A fitted model's guesses for real and hypothetical materials.

an ML model of a dielectric-dependent hybrid+SOC predicts that the interface of SrZrO3 with KTaO3, coherently strained to (001)-oriented NaNbO3 (remark: this method failed a lab check) has a conduction band step from SrZrO3 to KTaO3 of -1.9 eV.

an ML model of a dielectric-dependent hybrid+SOC predicts that the interface of Ba0.5Ca0.5SnO3 with BiAl0.25Sc0.75O3, coherently strained to (001)-oriented SrTiO3 (remark: this method failed a lab check) has a conduction band step from Ba0.5Ca0.5SnO3 to BiAl0.25Sc0.75O3 of 0.7 eV.

an ML model of a dielectric-dependent hybrid+SOC gives the interface of KTaO3 with LaLuO3, coherently strained to (001)-oriented SrZr0.25Ti0.75O3 (remark: this method failed a lab check) a conduction band step from KTaO3 to LaLuO3 of 3.3 eV.

an ML model of a dielectric-dependent hybrid+SOC predicts that the interface of NaSbO3 with K0.5Ag0.5TaO3, coherently strained to (001)-oriented KTaO3 (remark: this method failed a lab check) has a conduction band step from NaSbO3 to K0.5Ag0.5TaO3 of 1.4 eV.

an ML model of a dielectric-dependent hybrid+SOC predicts that the interface of KTaO3 with Ba0.5Pb0.5SnO3, coherently strained to (001)-oriented BiInO3 (remark: this method failed a lab check) has a conduction band step from KTaO3 to Ba0.5Pb0.5SnO3 of -0.6 eV.

an ML model of a dielectric-dependent hybrid+SOC predicts that Ba0.5Sr0.5Sn0.25Ge0.75O3/Ba0.5Sr0.5Sn0.25Ti0.75O3 on LaAlO3(001) (remark: this method failed a lab check) has a conduction band step from Ba0.5Sr0.5Sn0.25Ge0.75O3 to Ba0.5Sr0.5Sn0.25Ti0.75O3 of 1.3 eV.

an ML model of a dielectric-dependent hybrid+SOC gives Ca0.5Pb0.5ZrO3/PbSnO3 on KNbO3(001) (remark: this method failed a lab check) a conduction band step from Ca0.5Pb0.5ZrO3 to PbSnO3 of -1.8 eV.

an ML model of a dielectric-dependent hybrid+SOC gives the interface of LaScO3 with Ba0.5Pb0.5HfO3, coherently strained to (001)-oriented PrScO3 (remark: this method failed a lab check) a conduction band step from LaScO3 to Ba0.5Pb0.5HfO3 of -1.7 eV.

an ML model of a dielectric-dependent hybrid+SOC predicts that β-Al0.75In0.25GaO3/β-Al1.5In0.5O3 on β-Sc0.75In0.25GaO3(001) (remark: this method failed a lab check) has a conduction band step from β-Al0.75In0.25GaO3 to β-Al1.5In0.5O3 of 0.4 eV.

an ML model of a dielectric-dependent hybrid+SOC gives the interface of β-(Al0.375Ga0.625)2O3 with β-Al0.5In0.25Ga1.25O3, coherently strained to (010)-oriented β-Al1.5In0.25Ga0.25O3 (remark: this method failed a lab check) a conduction band step from β-Al0.75Ga1.25O3 to β-Al0.5In0.25Ga1.25O3 of -0.6 eV.

an ML model of a dielectric-dependent hybrid+SOC predicts that the interface of PbGeO3 with CaSnO3, coherently strained to (001)-oriented LSAT (remark: this method failed a lab check) has a conduction band step from PbGeO3 to CaSnO3 of 2.8 eV.

an ML model of a dielectric-dependent hybrid+SOC predicts that the interface of β-AlGaO3 with β-Ga2O3, coherently strained to (010)-oriented β-Al0.25Ga1.75O3 (remark: this method failed a lab check) has a conduction band step from β-AlGaO3 to β-Ga2O3 of -1.1 eV.

an ML model of a dielectric-dependent hybrid+SOC predicts that the interface of β-Al1.5In0.25Ga0.25O3 with β-AlIn0.5Ga0.5O3, coherently strained to (010)-oriented β-AlGaO3 (remark: this method failed a lab check) has a conduction band step from β-Al1.5In0.25Ga0.25O3 to β-AlIn0.5Ga0.5O3 of -1.0 eV.

an ML model of a dielectric-dependent hybrid+SOC gives the interface of KNb0.75Sb0.25O3 with PbHf0.5Ge0.5O3, coherently strained to (001)-oriented Ba0.5Pb0.5SnO3 (remark: this method failed a lab check) a conduction band step from KNb0.75Sb0.25O3 to PbHf0.5Ge0.5O3 of 1.1 eV.

an ML model of a dielectric-dependent hybrid+SOC gives the interface of β-(In0.125Ga0.875)2O3 with β-(Al0.75In0.25)2O3, coherently strained to (−201)-oriented β-Al0.5Ga1.5O3 (remark: this method failed a lab check) a conduction band step from β-In0.25Ga1.75O3 to β-Al1.5In0.5O3 of 1.0 eV.

an ML model of a dielectric-dependent hybrid+SOC predicts that the interface of SrZrO3 with KNbO3, coherently strained to (001)-oriented SrHfO3 (remark: this method failed a lab check) has a conduction band step from SrZrO3 to KNbO3 of -2.5 eV.